Estimated by a model fitted to DFT

Calculations on the Ba_Hf-Hf_i complex in m-HfO2 with ML-predicted HSE06 (remark: shallow levels aren't counted) yield a -1/-2 level, VBM-referenced of 5.24 eV.
Calculations on Pt on Si's site next to Sn on Si's site in 3C-SiC [F-43m] with surrogate HSE06 (remark: shallow levels aren't counted) yield a E(0/-1) − E_VBM of 1.18 eV.
Calculations on As on O moving with a neighbouring V_O with charge +1 in Al2O3 (θ-phase) with ML-r2SCAN yield a diffusion barrier of 2.88 eV.
With estimated HSE06, we obtain for interstitially diffusing C in the -2 charge state in tetragonal ZrO2 a migration barrier of 1.55 eV.